A fitted model's guesses for real and hypothetical materials:

We ran ML-r²SCAN on Y$_4$Rh$_2$Cu [R$\bar{3}$m, no. 166] and found that its ΔH$_f$ is -0.59 eV atom⁻¹.
When the (001) surface plane of Ni$_9$Mo$_5$P$_{10}$Ir$_6$ [P4mm, no. 99] is calculated with ML-RPBE, the hydrogen adsorption energy calculated with the RPBE functional is -0.40 eV.